Estimates, from a fitted model

Columns: ML-estimated bandgap [eV]; ML-estimated thermal conductivity [W/(m K)]; ML-estimated Young modulus [GPa]; ML-estimated static permittivity; ML-estimated modulus of compression [GPa]
calcium strontium yttrium oxide Ca0.01Sr0.99Y2O4 5.6 2.81 170 17.3 120
Ba0.9Ni0.1O 2.8 1.04 90 25.4 75
I6K2O18Pt 2.4 1.08 41 9.7 30
RbP7N12 4.6 11.5 200 9.5 120
Rb0.08K1.92AgVS4 (Fddd) 1.9 0.95 23 8.6 21
Cu1.8Ag0.2ZnSnSe4 (I-4) 1.0 2.50 65 12.3 59
gallium nickel iridium oxide Ga2NiIrO6 1.0 5.7 190 14.1 210
KBe4As3O12 5.3 3.99 90 6.3 54
ZnAgAsS3 2.1 0.65 49 12.3 39
Na3AlO3 4.6 3.05 80 7.7 64
lithium samarium tin selenide LiSmSnSe4 1.6 1.01 44 13.9 38
KBiTe2 (Fm-3m) 0.56 0.74 39 36.0 28
CoOSSr 1.4 2.60 90 12.2 69
CsPb2O0.25Cl4.75 (I4/mcm) 4.1 0.323 21 23.1 16
LiCdAs 0.60 4.37 80 17.2 52
CrFe(LaO3)2 1.8 4.23 210 26.4 170
Si0.15TePb0.85 0.41 1.13 54 251 37
barium lanthanum telluride BaLa2Te4 (Pnma) 1.5 0.90 51 16.5 39
Ir0.25Rh0.75C3O3 3.2 4.79 29 5.1 20
Zn0.01In0.99P0.99S0.01 1.4 27.9 80 12.6 68
cerium erbium dysprosium sulfide CeEr0.99Dy0.01S3 1.3 1.15 90 19.6 80
CuGaSbS4 1.5 1.25 50 15.7 38
Ba0.01Mg0.99Se (Fm-3m) 4.6 4.12 100 16.8 61
silver nickel indium oxide Ag3Ni2In3O8 2.1 4.05 120 13.2 140
tantalum oxide Ta2O3 0.48 7.1 230 18.1 180
Ba3Sb2Se7 1.4 0.65 43 21.0 31
strontium samarium cobalt oxide Sr2Sm2Co4O11 0.8 3.74 190 19.7 140
Na2Ce(VO4)2 (P2_1/c) 2.2 2.17 74 10.7 59
rubidium potassium platinum oxide Rb1.4K0.6PtO2 2.1 1.98 74 9.5 63
aluminum tin lead selenide Al2SnPbSe6 1.7 0.67 39 19.3 29
calcium beryllium arsenide Ca2BeAs2 1.5 2.88 90 15.3 55
praseodymium copper oxide PrCuO3 0.56 4.65 190 37.8 160